Estimates, from a fitted model

Columns: ML-estimated band gap [electron volts]; ML-estimated bulk modulus [GPa]
Bi0.17Sb1.83Te3 is 0.23 37.1
La0.02Dy0.98H3O3 is 5.62 75
NiO3Si (R-3) is 4.45 206
Be0.9Zn0.1Br2 is 6.06 14.7
Ga0.68In0.32As0.14Sb0.86 is 0.48 57
P0.1V0.9Ag2I3O11 is 2.44 37.8
K4(GeO5)3 is 4.48 33.5
CsNi0.12Ba1.88Nb3O10 is 3.11 86